Surrogate-model predictions

Compound & Space group & System & Functional & Remark & Result \\
\hline
ZB InP & - & Cd$_\text{In}$–Sr$_\text{In}$ pair & estimated HSE06 & shallow levels aren't counted & charge-state transition level (-2/0) referenced to the VBM 0.41 eV \\
bixbyite In$_2$O$_3$ & - & Ga$_\text{In}$–Se$_\text{O}$ pair & ML-predicted HSE06 & shallow levels aren't counted & charge-state transition level (+4/+6) referenced to the VBM 0.48 eV \\
α-quartz SiO$_2$ & P3$_2$21, #154 & F$_\text{O}$–Fe$_\text{Si}$ pair & ML-predicted HSE06 & shallow levels aren't counted & charge-state transition level (-2/0) referenced to the VBM 6.44 eV \\
alpha-Al$_2$O$_3$ & - & Si$_\text{Al}$–Cu$_\text{i}$ pair & ML-predicted HSE06 & shallow levels aren't counted & charge-state transition level (+3/+4) referenced to the VBM 0.43 eV \\